Machine-learning estimates for possibly hypothetical materials (not calculations)

ML-r2SCAN run on Co5Ni3 (space group No. 140) finished: smallest principal plasma frequency = 5.9 eV
ML-r2SCAN run on Sc2PtGa (space group No. 123) finished: smallest principal plasma frequency = 4.0 eV
ML-r²SCAN+rVV10 run on Mn3Sn9Te8 (space group No. 1) finished: smallest principal plasma frequency = 1.0 eV
ML-r2SCAN run on SnZn5 (space group No. 59) finished: smallest principal plasma frequency = 6.7 eV
ML-r2SCAN run on Au8Zn (space group No. 139) finished: smallest principal plasma frequency = 7.6 eV
ML-r2SCAN run on Sr8Ag2Al (space group No. 8) finished: smallest principal plasma frequency = 1.4 eV
ML-r2SCAN run on Co4LaS5 (space group No. 12) finished: smallest principal plasma frequency = 0.6 eV
ML-r2SCAN run on Al2Pd9P (space group No. 123) finished: smallest principal plasma frequency = 3.1 eV
ML-r2SCAN run on Zr2Mo3Mn (space group No. 166) finished: smallest principal plasma frequency = 3.1 eV
ML-r2SCAN run on CaRh6Sb3As (space group No. 174) finished: smallest principal plasma frequency = 2.4 eV
ML-r2SCAN run on CuAg8Zn2 (space group No. 12) finished: smallest principal plasma frequency = 7.9 eV
ML-r2SCAN run on Ni3In5 (space group No. 65) finished: smallest principal plasma frequency = 5.1 eV
ML-r2SCAN run on Al5CrGa10Fe2 (space group Cmmm) finished: smallest principal plasma frequency = 1.9 eV
ML-r2SCAN run on Ta3Mo29Ir9Pd (space group No. 12) finished: smallest principal plasma frequency = 3.7 eV
ML-r²SCAN+rVV10 run on Bi4PtCu (space group No. 10) finished: smallest principal plasma frequency = 5.0 eV
ML-r2SCAN run on Ti8Pd3Ag (space group No. 123) finished: smallest principal plasma frequency = 2.8 eV
ML-r2SCAN run on Y3Mn3Al (space group No. 12) finished: smallest principal plasma frequency = 1.2 eV
ML-r2SCAN run on Y4PtAu3 (space group P4/mmm) finished: smallest principal plasma frequency = 5.2 eV
ML-r2SCAN run on Ni4Au2Ga (space group No. 139) finished: smallest principal plasma frequency = 3.9 eV
ML-r2SCAN run on La8PdZn2 (space group No. 12) finished: smallest principal plasma frequency = 2.1 eV
ML-r2SCAN run on Ca2ScAg2 (space group No. 127) finished: smallest principal plasma frequency = 2.4 eV
ML-r2SCAN run on MgAsZn (space group No. 74) finished: smallest principal plasma frequency = 1.6 eV
ML-r2SCAN run on Ti6Fe3Ir3Pd11 (space group No. 5) finished: smallest principal plasma frequency = 2.0 eV
ML-r²SCAN+rVV10 run on La4Tc3Sb8 (space group No. 121) finished: smallest principal plasma frequency = 0.9 eV
ML-r2SCAN run on PrIr2Al2 (space group No. 129) finished: smallest principal plasma frequency = 3.2 eV
ML-r2SCAN run on Sr2AgPt3Sn4 (space group No. 115) finished: smallest principal plasma frequency = 3.3 eV
ML-r²SCAN+rVV10 run on La9Ce5Pu15Ag6S40 (space group No. 166) finished: smallest principal plasma frequency = 0.1 eV
ML-r2SCAN run on La2PdAs (space group No. 11) finished: smallest principal plasma frequency = 1.8 eV
ML-r2SCAN run on Sc6Ru7 (space group R-3m) finished: smallest principal plasma frequency = 2.3 eV
ML-r2SCAN run on Ba2ScZn7 (space group No. 115) finished: smallest principal plasma frequency = 2.3 eV
ML-r2SCAN run on CaAlCu6Si (space group No. 111) finished: smallest principal plasma frequency = 4.7 eV
ML-r²SCAN+rVV10 run on Ge3NbS8 (space group No. 38) finished: smallest principal plasma frequency = 0.2 eV